Surrogate-model predictions for real and hypothetical materials:

## junction between In0.5625Ga0.4375As0.6875Sb0.3125 and AlSb0.5As0.5, pseudomorphic on GaSb(110)
ML-HSE06+SOC results
remark: this method failed a lab check
electron barrier from the first layer into the second: 0.99 eV

## junction between MgSe0.625S0.375 and GaSb0.9375As0.0625, pseudomorphic on GaSb(001)
ML-HSE06+SOC results
remark: this method failed a lab check
electron barrier from the first layer into the second: -0.39 eV

## junction between Au and Sn0.09375Ge0.90625, pseudomorphic on Si(001)
ML-HSE06+SOC results
remark: this method failed a lab check
electron barrier from the first layer into the second: 0.08 eV

## Hg0.125Cd0.3125Mg0.5625S0.75Te0.25/Al0.625Ga0.375As on GaAs(001)
ML-HSE06+SOC results
remark: this method failed a lab check
electron barrier from the first layer into the second: 0.70 eV

## junction between Ge0.875Si0.125 and Ge0.46875Si0.53125, pseudomorphic on Ge(110)
ML-HSE06+SOC results
remark: this method failed a lab check
electron barrier from the first layer into the second: -0.16 eV

## Al0.6875Ga0.3125N/In0.125Ga0.875N on GaN(0001)
ML-HSE06+SOC results
remark: this method failed a lab check
electron barrier from the first layer into the second: -1.18 eV

## junction between Al0.25In0.75P and Al0.9375Ga0.0625P0.625Sb0.375, pseudomorphic on In0.25Al0.75P(001)
ML-HSE06+SOC results
remark: this method failed a lab check
electron barrier from the first layer into the second: -0.25 eV

## junction between CdS0.4375Se0.3125Te0.25 and In0.5Al0.125Ga0.375Sb, pseudomorphic on InP(001)
ML-HSE06+SOC results
remark: this method failed a lab check
electron barrier from the first layer into the second: 0.59 eV

## In0.5Ga0.5As/Al0.25Ga0.75As0.0625Sb0.9375 on InP(001)
ML-HSE06+SOC results
remark: this method failed a lab check
electron barrier from the first layer into the second: 0.90 eV

## junction between Al0.25In0.75P and ZnSe, pseudomorphic on AlP(001)
ML-HSE06+SOC results
remark: this method failed a lab check
electron barrier from the first layer into the second: 0.10 eV

## In0.5Ga0.5P/Hg0.6875Mg0.3125S on InP(001)
ML-HSE06+SOC results
remark: this method failed a lab check
electron barrier from the first layer into the second: -0.78 eV

## junction between In0.0625Al0.9375As0.4375P0.5625 and Al0.875Ga0.125As0.5625P0.4375, pseudomorphic on GaAs(001)
ML-HSE06+SOC results
remark: this method failed a lab check
electron barrier from the first layer into the second: 0.06 eV

## junction between Al0.6875Ga0.3125As0.75P0.25 and In0.25Al0.6875Ga0.0625As, pseudomorphic on GaAs(110)
ML-HSE06+SOC results
remark: this method failed a lab check
electron barrier from the first layer into the second: -0.06 eV

## junction between Al0.5625In0.4375As and Mg0.875Hg0.125S, pseudomorphic on Ge(110)
ML-HSE06+SOC results
remark: this method failed a lab check
electron barrier from the first layer into the second: -0.10 eV

## junction between AlAs0.25P0.4375Sb0.3125 and Zn0.25Cd0.75S0.8125Se0.1875, pseudomorphic on GaAs(001)
ML-HSE06+SOC results
remark: this method failed a lab check
electron barrier from the first layer into the second: -0.62 eV

## junction between InP and GaSb0.6875As0.3125, pseudomorphic on In0.75Al0.25As(001)
ML-HSE06+SOC results
remark: this method failed a lab check
electron barrier from the first layer into the second: 0.19 eV

## GaAs0.8125P0.1875/Al0.6875Ga0.3125As on InP(001)
ML-HSE06+SOC results
remark: this method failed a lab check
electron barrier from the first layer into the second: 0.39 eV

## junction between AlP and GaP0.8125As0.1875, pseudomorphic on GaP0.9375Sb0.0625(110)
ML-HSE06+SOC results
remark: this method failed a lab check
electron barrier from the first layer into the second: 0.60 eV

## In0.3125Al0.6875As0.5625Sb0.4375/InAs on GaSb(001)
ML-HSE06+SOC results
remark: this method failed a lab check
electron barrier from the first layer into the second: -1.06 eV

## junction between Ga0.375Al0.625As and Al0.125In0.875P, pseudomorphic on In0.375Al0.625As(001)
ML-HSE06+SOC results
remark: this method failed a lab check
electron barrier from the first layer into the second: -0.29 eV

## junction between GaSb0.5As0.5 and GaSb, pseudomorphic on InP(110)
ML-HSE06+SOC results
remark: this method failed a lab check
electron barrier from the first layer into the second: 0.27 eV

## junction between GaP0.125As0.875 and GaAs, pseudomorphic on InAs(001)
ML-HSE06+SOC results
remark: this method failed a lab check
electron barrier from the first layer into the second: -0.01 eV

## junction between GaP0.125As0.875 and Ga0.6875In0.3125As, pseudomorphic on GaAs0.5P0.5(001)
ML-HSE06+SOC results
remark: this method failed a lab check
electron barrier from the first layer into the second: -0.40 eV

## junction between Ge and CdSe0.75Te0.25, pseudomorphic on Si0.25Ge0.75(001)
ML-HSE06+SOC results
remark: this method failed a lab check
electron barrier from the first layer into the second: -0.44 eV